A fitted model's guesses (not calculations).

1. non-crystalline Al/Mg-doped Nb2O5 (17 cation % Al and 7 cation % Mg): ML-r²SCAN+rVV10 (remark: a learned potential made the glass) formation energy per atom (E_form) -2.9 eV per atom
2. non-crystalline Si30.8Sr7.7O46.2N15.4: ML-r²SCAN+rVV10 (remark: a learned potential made the glass) formation energy per atom (E_form) -2.5 eV per atom
3. non-crystalline La-Bi-Hf-O (cation ratio La:Bi:Hf = 42:40:18): ML-r²SCAN+rVV10 (remark: a learned potential made the glass) formation energy per atom (E_form) -2.8 eV per atom
4. non-crystalline Ta-La-Hf-Mg-O (cation ratio Ta:La:Hf:Mg = 53:20:16:11): ML-r²SCAN+rVV10 (remark: a learned potential made the glass) formation energy per atom (E_form) -3.3 eV per atom
5. amorphous Al98Hf2 oxide: ML-r²SCAN+rVV10 (remark: a learned potential made the glass) formation energy per atom (E_form) -3.2 eV per atom
6. non-crystalline aluminum-tellurium-selenium (12 at.% Al, 48 at.% Te and 40 at.% Se): ML-r²SCAN+rVV10 (remark: a learned potential made the glass) formation energy per atom (E_form) -0.1 eV per atom
7. amorphous Zn68Zr22Hf10 oxide: ML-r²SCAN+rVV10 (remark: a learned potential made the glass) formation energy per atom (E_form) -2.4 eV per atom
8. non-crystalline zinc-silicon-boron-carbon (20 at.% Zn, 12 at.% Si, 24 at.% B and 44 at.% C, 2.620 g/cm3): ML-r²SCAN+rVV10 (remark: a learned potential made the glass) formation energy per atom (E_form) 0.2 eV per atom
9. non-crystalline (Nb0.61Ta0.39)2O5: ML-r²SCAN+rVV10 (remark: a learned potential made the glass) formation energy per atom (E_form) -2.9 eV per atom
10. non-crystalline B-Na-Al-O (cation ratio B:Na:Al = 52:25:23): ML-r²SCAN+rVV10 (remark: a learned potential made the glass) formation energy per atom (E_form) -2.7 eV per atom
11. amorphous Zn40In36Ga17Sn7 oxide: ML-r²SCAN+rVV10 (remark: a learned potential made the glass) formation energy per atom (E_form) -1.7 eV per atom
12. non-crystalline Ge-Na-La-O (cation ratio Ge:Na:La = 73:19:8): ML-r²SCAN+rVV10 (remark: a learned potential made the glass) formation energy per atom (E_form) -2.0 eV per atom
13. amorphous Ti80Hf20 oxide: ML-r²SCAN+rVV10 (remark: a learned potential made the glass) formation energy per atom (E_form) -3.4 eV per atom
14. non-crystalline Ti-doped La2O3 (5 cation % Ti): ML-r²SCAN+rVV10 (remark: a learned potential made the glass) formation energy per atom (E_form) -3.7 eV per atom
15. amorphous Si77Hf23 oxide: ML-r²SCAN+rVV10 (remark: a learned potential made the glass) formation energy per atom (E_form) -3.1 eV per atom
16. amorphous cobalt-iron-yttrium (51 at.% Co, 28 at.% Fe and 21 at.% Y): ML-DFT (r2SCAN) (remark: a learned potential made the glass) formation energy per atom (E_form) 0.0 eV per atom
17. amorphous Zn51Si40Ti9 oxide: ML-r²SCAN+rVV10 (remark: a learned potential made the glass) formation energy per atom (E_form) -2.4 eV per atom
18. non-crystalline germanium-antimony-tellurium-sulfur (17 at.% Ge, 6 at.% Sb, 31 at.% Te and 46 at.% S): ML-r²SCAN+rVV10 (remark: a learned potential made the glass) formation energy per atom (E_form) -0.1 eV per atom
19. non-crystalline Te-Ta-B-Al-O (cation ratio Te:Ta:B:Al = 36:29:29:6): ML-r²SCAN+rVV10 (remark: a learned potential made the glass) formation energy per atom (E_form) -2.2 eV per atom
20. amorphous Si72Al22B6 oxynitride with 8% N: ML-r²SCAN+rVV10 (remark: a learned potential made the glass) formation energy per atom (E_form) -2.8 eV per atom
21. non-crystalline Hf29.4Ti3.2Ge3.2O48.7N15.4: ML-r²SCAN+rVV10 (remark: a learned potential made the glass) formation energy per atom (E_form) -3.0 eV per atom
22. amorphous Zr55Sn45 oxide: ML-r²SCAN+rVV10 (remark: a learned potential made the glass) formation energy per atom (E_form) -2.8 eV per atom
23. non-crystalline Hf-Zr-Al-O (cation ratio Hf:Zr:Al = 75:13:12): ML-r²SCAN+rVV10 (remark: a learned potential made the glass) formation energy per atom (E_form) -3.7 eV per atom
24. amorphous Al72Y28 oxynitride with 38% N: ML-r²SCAN+rVV10 (remark: a learned potential made the glass) formation energy per atom (E_form) -2.6 eV per atom
25. amorphous In56Ge20Ga20Zn4 oxide: ML-r²SCAN+rVV10 (remark: a learned potential made the glass) formation energy per atom (E_form) -1.8 eV per atom
26. non-crystalline P-doped In2O3 (13 cation % P): ML-r²SCAN+rVV10 (remark: a learned potential made the glass) formation energy per atom (E_form) -1.9 eV per atom
27. amorphous yttrium-copper-zirconium (38 at.% Y, 34 at.% Cu and 28 at.% Zr): ML-DFT (r2SCAN) (remark: a learned potential made the glass) formation energy per atom (E_form) 0.0 eV per atom
28. amorphous Al74Hf24Ta2 oxide: ML-r²SCAN+rVV10 (remark: a learned potential made the glass) formation energy per atom (E_form) -3.4 eV per atom
29. non-crystalline silicon-arsenic-selenium (39 at.% Si, 34 at.% As and 27 at.% Se): ML-r²SCAN+rVV10 (remark: a learned potential made the glass) formation energy per atom (E_form) -0.1 eV per atom
30. amorphous Al64Si36 oxynitride with 25% N: ML-r²SCAN+rVV10 (remark: a learned potential made the glass) formation energy per atom (E_form) -2.6 eV per atom
31. non-crystalline Zr-La-Al-Ge-O (cation ratio Zr:La:Al:Ge = 56:24:11:9): ML-r²SCAN+rVV10 (remark: a learned potential made the glass) formation energy per atom (E_form) -3.5 eV per atom
32. non-crystalline SiC0.065N0.234 (2.341 g/cm3): ML-r²SCAN+rVV10 (remark: a learned potential made the glass) formation energy per atom (E_form) 0.0 eV per atom